Compound & Functional & Remark & Result \\
\hline
junction between AlAs0.8125P0.1875 and MgS0.4375Se0.5625 on AlAs(001) & ML-HSE06+SOC & this method failed a lab check & ΔEv (AlAs0.8125P0.1875 relative to MgS0.4375Se0.5625) 1.61 eV \\
junction between Zn0.5625Mg0.4375Se0.0625Te0.9375 and Zn0.3125Mg0.6875Te on MgSe0.1875Te0.8125(110) & ML-HSE06+SOC & this method failed a lab check & ΔEv (Zn0.5625Mg0.4375Se0.0625Te0.9375 relative to Zn0.3125Mg0.6875Te) 0.21 eV \\
junction between Si0.8125Ge0.1875 and Si on Si0.03Ge0.97(110) & ML-HSE06+SOC & this method failed a lab check & ΔEv (Si0.8125Ge0.1875 relative to Si) 0.10 eV \\
junction between Al0.5Ga0.5P and AlAs0.4375P0.5625 on GaAs(110) & ML-HSE06+SOC & this method failed a lab check & ΔEv (Al0.5Ga0.5P relative to AlAs0.4375P0.5625) 0.13 eV \\
junction between In0.5Ga0.5Sb and InAs0.875Sb0.125 on GaAs0.1875Sb0.8125(001) & ML-HSE06+SOC & this method failed a lab check & ΔEv (In0.5Ga0.5Sb relative to InAs0.875Sb0.125) 0.64 eV \\
In0.25Ga0.75P/AlP0.625Sb0.375 on Zn0.875Cd0.125Se(001) & ML-HSE06+SOC & this method failed a lab check & ΔEv (In0.25Ga0.75P relative to AlP0.625Sb0.375) -0.27 eV \\
junction between Si0.09375Ge0.90625 and In0.1875Ga0.8125As0.25P0.75 on GaAs(001) & ML-HSE06+SOC & this method failed a lab check & ΔEv (Si0.09375Ge0.90625 relative to In0.1875Ga0.8125As0.25P0.75) 0.76 eV \\
junction between In0.625Ga0.375As and InAs on InP(110) & ML-HSE06+SOC & this method failed a lab check & ΔEv (In0.625Ga0.375As relative to InAs) -0.15 eV \\